ML estimates for possibly hypothetical materials.

At the ML-r2SCAN+rVV10 level, CuP5S8 [No. 229] shows a heat of formation of -0.09 eV/atom.